Surrogate-model predictions

## Pm-3m YPd3(111) on I4/mmm In(101)
ML-estimated r2SCAN+rVV10 results
interface separation energy: 2.34 J m⁻²

## CuAl2(211) on InP(110)
ML-estimated r2SCAN+rVV10 results
remark: this method failed a lab check: work of separation
interface separation energy: 1.28 J m⁻²

## Pt2Si(101) on ScAl3(110)
ML-estimated r2SCAN+rVV10 results
interface separation energy: 3.37 J m⁻²

## TiO2(101) (P4_2/mnm) on B6O(10-11)
ML-estimated r2SCAN+rVV10 results
interface separation energy: 3.44 J m⁻²

## Lu2Ti2O7(110) on NaTmS2(0001)
ML-estimated r2SCAN+rVV10 results
interface separation energy: 0.64 J m⁻²

## W2B(211) on YP(100)
ML-estimated r2SCAN+rVV10 results
interface separation energy: 2.72 J m⁻²

## P63/mmc Ti2GaN(0001) on I4/m Ga2Te5(121)
ML-estimated r2SCAN+rVV10 results
remark: this method failed a lab check: work of separation
interface separation energy: 3.42 J m⁻²

## Fm-3m ThN(100) on Pbcn V2C(111)
ML-estimated r2SCAN+rVV10 results
interface separation energy: 2.67 J m⁻²

## CuGaSe2(103) on La2O2Se(01-11)
ML-estimated r2SCAN+rVV10 results
interface separation energy: 0.57 J m⁻²

## Hf(10-10) on WC(10-11)
ML-estimated r2SCAN+rVV10 results
interface separation energy: 4.59 J m⁻²

## BaS(100) on MgO2H2(0001)
ML-estimated r2SCAN+rVV10 results
interface separation energy: 0.5 J m⁻²

## P63/mmc Hf(0001) on P63/mmc MoTe2(0001)
ML-estimated r2SCAN+rVV10 results
remark: this method failed a lab check: work of separation
interface separation energy: 1.62 J m⁻²

## rhombohedral GeTe(11-20) on cubic CsPbBr3(100)
ML-estimated r2SCAN+rVV10 results
interface separation energy: 0.33 J m⁻²

## MgPd(110) on NiGe(001)
ML-estimated r2SCAN+rVV10 results
interface separation energy: 2.3 J m⁻²

## Y2BiO2(103) on NdCd(110)
ML-estimated r2SCAN+rVV10 results
interface separation energy: 1.43 J m⁻²

## Mo3Ge(100) on AlB2-type YSi2(11-20)
ML-estimated r2SCAN+rVV10 results
interface separation energy: 3.19 J m⁻²

## TiB2(0001) on ZrW2(111)
ML-estimated r2SCAN+rVV10 results
interface separation energy: 7.64 J m⁻²

## FePt(100) on ZrW2(110)
ML-estimated r2SCAN+rVV10 results
interface separation energy: 5.9 J m⁻²

## R-3c Ti2O3(0001) on P63/mmc Ti2InN(0001)
ML-estimated r2SCAN+rVV10 results
interface separation energy: 3.17 J m⁻²

## NbGa3(001) on Ge2Sb2Te5(0001)
ML-estimated r2SCAN+rVV10 results
remark: this method failed a lab check: work of separation
interface separation energy: 1.02 J m⁻²

## Y3Ge5(011) on Co2Al9(011)
ML-estimated r2SCAN+rVV10 results
interface separation energy: 2.12 J m⁻²

## TaO2(100) on Mo5Ge3(101)
ML-estimated r2SCAN+rVV10 results
interface separation energy: 2.09 J m⁻²

## V(110) on Y-ended YB2(0001) (aluminium diboride structure)
ML-estimated r2SCAN+rVV10 results
remark: this method has passed no lab check, and failed one on pairs that react
work of interfacial separation per unit area: 3 J m⁻²

## ThOS(001) on NaF(100)
ML-estimated r2SCAN+rVV10 results
interface separation energy: 0.33 J m⁻²